Machine-learning estimates, not calculations

ML-r2SCAN+rVV10 predicts that orthorhombic SrSn(001) grown on X1-La2SiO5(010) (remark: this method failed a lab check: work of separation) has a work of interfacial separation of 0.83 J m-2.

ML-r2SCAN+rVV10 gives La(001) on ZrSiO4(101) (zircon structure) (remark: this method failed a lab check: a work of adhesion's change between two substrates) a work of separation (WoS) of 1.88 J m-2.

ML-r2SCAN+rVV10 gives tetragonal Sn(110) grown on tetragonal SnO2(110) (remark: this method failed a lab check: work of separation) a work of interfacial separation of 1.27 J m-2.

ML-r2SCAN+rVV10 gives cubic BaNbO3(100) grown on trigonal ZrTe2(0001) a work of interfacial separation of 1.14 J m-2.

ML-r2SCAN+rVV10 predicts that I4/mmm Y2BiO2(101) on I4/mmm TiGa3(112) has a work of interfacial separation of 1.32 J m-2.

ML-r2SCAN+rVV10 gives Pnma PbBr2(100) on P41212 SiO2(001) a work of interfacial separation of 1.65 J m-2.

ML-r2SCAN+rVV10 predicts that hexagonal LiPd(0001) grown on hexagonal FeSn(0001) has a work of interfacial separation of 3.17 J m-2.

ML-r2SCAN+rVV10 predicts that tetragonal V3B2(100) grown on cubic RbGeI3(100) (remark: this method failed a lab check: work of separation) has a work of interfacial separation of 2.04 J m-2.

ML-r2SCAN+rVV10 gives cubic Laves phase PrPt2(110) grown on orthorhombic Sc2Se3(001) (remark: this method failed a lab check: work of separation) a work of interfacial separation of 1.62 J m-2.

ML-r2SCAN+rVV10 predicts that tetragonal TiAl(001) grown on tetragonal Sn(101) has a work of interfacial separation of 3.38 J m-2.

ML-r2SCAN+rVV10 predicts that rhombohedral PdCoO2(01-15) grown on Ruddlesden-Popper Ba2ZrS4(001) (remark: this method failed a lab check: work of separation) has a work of interfacial separation of 1.39 J m-2.

ML-r2SCAN+rVV10 predicts that Fm-3m HoTe(100) on Pnma SrNbO3(010) has a work of interfacial separation of 1.59 J m-2.

ML-r2SCAN+rVV10 predicts that cubic LaZn(110) grown on fcc Au(111) has a work of interfacial separation of 2.72 J m-2.

ML-r2SCAN+rVV10 gives cubic Mo3Ge(100) grown on oP10-CrB4(101) a work of interfacial separation of 3.81 J m-2.

ML-r2SCAN+rVV10 predicts that P63/mmc Tc(10-10) on P63/mmc Zr(0001) has a work of interfacial separation of 4.87 J m-2.

ML-r2SCAN+rVV10 predicts that Fm-3m MnS(100) on Pnma GeS(001) has a work of interfacial separation of 0.48 J m-2.

ML-r2SCAN+rVV10 gives L12 ScRh3(100) grown on tetragonal TiAl3(001) a work of interfacial separation of 6.31 J m-2.

ML-r2SCAN+rVV10 gives orthorhombic In4Te3(010) grown on tetragonal CdZnTe2(100) [zincblende (110)] a work of interfacial separation of 0.29 J m-2.

ML-r2SCAN+rVV10 gives orthorhombic ZrTe5(010) grown on cubic NiAl(110) a work of interfacial separation of 0.82 J m-2.

ML-r2SCAN+rVV10 predicts that rutile RuO2(110) grown on cubic Li3Sb(100) (remark: this method failed a lab check: work of separation) has a work of interfacial separation of 2.24 J m-2.

ML-r2SCAN+rVV10 predicts that NiAs-type RhTe(10-10) grown on rhombohedral LiPb(10-11) has a work of interfacial separation of 1.21 J m-2.

ML-r2SCAN+rVV10 gives P63/mmc NiSb(0001) on F-43m ZnS(111)A (remark: this method failed a lab check: work of separation) a work of interfacial separation of 2.12 J m-2.

ML-r2SCAN+rVV10 predicts that cubic SrPd2(111) grown on trigonal SrMg2Bi2(0001) (remark: this method failed a lab check: work of separation) has a work of interfacial separation of 1.34 J m-2.

ML-r2SCAN+rVV10 predicts that Pu2C3-type Y2C3(110) grown on orthorhombic SrNbO3(100) has a work of interfacial separation of 1.7 J m-2.

ML-r2SCAN+rVV10 predicts that CsCl-type LiTl(111) grown on wurtzite CuI(0001)B (remark: this method failed a lab check: work of separation) has a work of interfacial separation of 0.47 J m-2.

ML-r2SCAN+rVV10 predicts that cubic GaP(100) grown on rhombohedral La4Ti3O12(10-14) has a work of interfacial separation of 1.34 J m-2.

ML-r2SCAN+rVV10 predicts that Cmcm TiSi2(001) on C2/c Ta2O5(111) (remark: this method failed a lab check: work of separation) has a work of interfacial separation of 1.21 J m-2.

ML-r2SCAN+rVV10 gives hexagonal FeSn(0001) grown on hexagonal ZrNi3(0001) a work of interfacial separation of 3.83 J m-2.

ML-r2SCAN+rVV10 predicts that C15 LuIr2(110) grown on cubic Dy2O3(110) (remark: this method failed a lab check: work of separation) has a work of interfacial separation of 1.97 J m-2.

ML-r2SCAN+rVV10 predicts that a Cd(0001)/IrSi(011) stack (remark: this method has passed no lab check, and failed one on pairs that react) has a work of separation (WoS) of 1.71 J m-2.

ML-r2SCAN+rVV10 gives hexagonal Hf2S(10-10) grown on perovskite KMgH3(110) (remark: this method failed a lab check: work of separation) a work of interfacial separation of 1.38 J m-2.

ML-r2SCAN+rVV10 predicts that a Be(0001)/ZnGa2O4(001) stack (remark: this method failed a lab check: a work of adhesion's change between two substrates) has a work of separation (WoS) of 1.06 J m-2.